Surrogate-model predictions for known or invented materials

ML-r²SCAN run on Y3Ni4In4 (Immm) finished: reflectance (450 nm) = 52 %
ML-r²SCAN run on Y4IrZn2Al (Pm-3m) finished: reflectance (450 nm) = 48 %
ML-r²SCAN run on Ba3Au2Zn4 (C2/m) finished: reflectance (450 nm) = 54 %
ML-r²SCAN run on SrNiSi (Cmce) finished: reflectance (450 nm) = 42 %